A fitted model's guesses for possibly hypothetical materials (not first-principles results):

ML-r2SCAN+rVV10 gives cubic TaN (100) grown on K2Te (111) (remark: this method failed a lab check) an ideal work of separation of 0.41 J m⁻².